Output of a DFT surrogate for possibly hypothetical materials (not calculations)

compound	space group	system	theory	remark	result
Cs1 Li2 S4 Sb1	I-42m	(001) facet, from the bulk band edges	ML-r2SCAN+rVV10	-	ionisation energy 4.62 eV
B1 S1 Sc4 Se2	Cmmm	-	ML-r2SCAN	-	plasma frequency ω_p 3.31 eV
C8 Cr3 Mo1 Se8 Y8	P4mm	-	ML-r2SCAN	-	K_0 92 GPa
As1 Rh2 Th1	Pnma	-	ML-HSE06	-	predicted energy band gap 0.00 eV
β-Al₁.₅In₀.₂₅Ga₀.₂₅O₃/β-LuIn₀.₂₅Sc₀.₇₅Se₃ heterojunction, (010) orientation, at the in-plane lattice constant of β-Al₁.₂₅Ga₀.₇₅O₃	-	-	an ML model of a dielectric-dependent hybrid + spin-orbit coupling	this method failed a lab check	conduction-band offset (β-LuIn₀.₂₅Sc₀.₇₅Se₃ minus β-Al₁.₅In₀.₂₅Ga₀.₂₅O₃) -0.74 eV
Al1 Cl18 Nb6	R-3	(10-14) facet, from the bulk band edges	ML-r2SCAN+rVV10	-	ionisation energy 5.74 eV
amorphous Ge0.9Si0.1O2 on monolayer MoS2	-	-	ML-r2SCAN with hybrid band edges	a learned potential made the glass; this method failed a lab check	CBO (Ge₀.₉Si₀.₁O₂ relative to MoS₂) 0.99 eV
F in Rh at 450 K	-	-	ML-r2SCAN	-	free energy of grain boundary segregation -1.43 eV
BiAl₀.₅Sc₀.₅O₃/PbZrO₃ heterojunction, (001) orientation, at the in-plane lattice constant of Sr₀.₅Pb₀.₅TiO₃	-	-	an ML model of a dielectric-dependent hybrid + spin-orbit coupling	this method failed a lab check	valence-band offset (BiAl₀.₅Sc₀.₅O₃ minus PbZrO₃) -0.21 eV
C6 Cl6 Cs1 Hf6 Si3 Ta6	P-62m	-	ML-r2SCAN	-	formation energy per atom -1.16 eV atom⁻¹
Cu1 Mg3 O9 Ta2	P-3m1	-	ML-r2SCAN	-	high-frequency dielectric constant ε_∞ (r2SCAN) 4.72
BiGaO₃(001) [Pcca] on top of As₂Te₃(001) [C2/m]	-	-	ML-r2SCAN+rVV10 with HSE06 band edges	-	valence-band offset (BiGaO₃ minus As₂Te₃) -2.22 eV
Ag3 Te8 Tm4	P-3m1	(10-12) facet	ML-r2SCAN+rVV10	-	surface formation energy 0.52 J m⁻²
a-Si₀.₆₃Te₀.₂₇Ca₀.₁Ox	-	-	ML-r2SCAN+rVV10	a learned potential made the glass	formation energy -2.47 eV atom⁻¹
Bi1 Sc1	Fm-3m	Bi–Sc exchange defect, charge: 0	ML-r2SCAN+rVV10	-	formation energy of a close antisite pair 7.00 eV
Fr2Hf15Ti10Tl3	P4/mmm	-	ML-r2SCAN	-	predicted energy band gap 0.00 eV
Mg1 S1	Fm-3m	Sc(Mg) center, in the growth that favours it most	ML-r2SCAN with HSE06 band edges	further charges may be stable	formation energy (E_F = E_g/2) -0.66 eV
PaOBr₃(001) [C2/m] on top of Ge₃N₄(10-10) [P31c]	-	-	ML-r2SCAN+rVV10 with HSE06 band edges	-	valence-band offset (PaOBr₃ minus Ge₃N₄) -1.14 eV
Rh(111) on SrF2(110) (fluorite structure)	-	-	ML-r2SCAN+rVV10 with HSE06 band edges	-	n-SBH 4.37 eV
Fe1 Ga1 Nb2 O8	C2/m	-	ML-r2SCAN+U	-	predicted energy band gap 2.37 eV
Nb₂Se₃/c-BN(110)	-	-	ML-r2SCAN with HSE06 band edges	this method failed a lab check	n-SBH 3.02 eV
a-Se₀.₇₆Sn₀.₁₅Ge₀.₀₉	-	-	ML-r2SCAN+rVV10	a learned potential made the glass	formation energy -0.16 eV atom⁻¹
N2 Se1 Ti8	C2/m	N–Se exchange defect, charge: 0	ML-r2SCAN	-	formation energy of a close antisite pair 2.02 eV
H9 Ni2 Zr4	P-1	-	ML-r2SCAN	-	formation energy per atom -0.49 eV atom⁻¹
Cl9 S1 Sb1	C2/m	-	ML-r2SCAN+rVV10	-	m_h 5.1 m0
Be1 Hg4 Te5	C2/c	-	ML-r2SCAN+rVV10	-	κ_L (avg., isotopically pure, 300 K, r2SCAN-BTE) 0.42 W/(m K)
Cu2InBS4	I-4	In vacancy	ML-HSE06	further charges may be stable	(0/-1) CTL above the VBM 0.42 eV
amorphous Hf38La31Al31 oxide	-	-	ML-r2SCAN	a learned potential made the glass	static dielectric constant 18.0
a-Si₀.₅₇Na₀.₂₅Ba₀.₁₃Zr₀.₀₅Ox	-	-	ML-r2SCAN+rVV10	a learned potential made the glass	Young's modulus of elasticity 55 GPa
Fd-3m HfMo2(111) on R-3 NiTiO3(0001)	-	-	ML-r2SCAN+rVV10	this method failed a lab check	interfacial work of separation 3.75 J m⁻²
Bi5 Ni6 Sc3	Pmmn	-	ML-r2SCAN	-	formation energy per atom -0.33 eV atom⁻¹
C₁₀H₁₂O₃N₂	P1	-	ML-r2SCAN+rVV10	-	m_h 8.2 m0